A fitted model's guesses for known or invented materials (not simulated directly)

Within ML-r2SCAN with HSE06 band edges, the Pt2Si–AlGaN2(10-10) interface (remark: this method failed a lab check) is found to have an electron barrier of 1.60 eV.
β-W(100) on a cubic ZnS(110) substrate was studied in ML-r2SCAN+rVV10 (remark: this method failed a lab check), where its work of separation equals 2.35 J/m².
Within ML-DFT (r2SCAN), a (110)-oriented Ti15SiN16 surface in P-4 is found to have a surface energy of 1.47 J/m².
Within ML-DFT (r2SCAN), a crystalline Mo3TaC4/HfSiO4 gate stack (remark: a learned potential made the glass) is found to have a unrelaxed work of separation of 0.89 J/m².
SrTh2Mg3InRu in P2_1/m was studied in ML-DFT (r2SCAN), where its shear modulus equals 25.0 GPa.
CaGa4O7 in C2/c was studied in ML-DFT (r2SCAN), where its electronic permittivity equals 3.15.
Ni3Ir in Pm-3m was studied in ML-DFT (r2SCAN), where its phonon-limited resistivity at 300 K equals 8.3 μΩ cm.
Within ML-DFT (r2SCAN), Na3InAs2 in Ibam is found to have a hole mass of 0.90 m_e.
BaFeTeO6 in P312 was studied in ML-DFT (r2SCAN) (remark: without LO-TO splitting), where its highest zone-center phonon equals 687 cm⁻¹.
the junction between β-Al0.5In0.5GaO3 and β-Al0.25Ga1.75O3 on β-Al1.25In0.25Ga0.5O3(010) was studied in an ML model of a dielectric-dependent hybrid+SOC (remark: this method failed a lab check), where its electron barrier from the first layer into the second equals 0.42 eV.
32.8B2O3-23.4K2O-32.8CaO-10.9BaO glass (mol%) was studied in ML-r2SCAN+rVV10 (remark: a learned potential made the glass), where its formation energy equals -2.72 eV/atom.
Within ML-r2SCAN+rVV10, Ag2CuO(SeO3) in P-1 is found to have a bulk modulus of 62 GPa.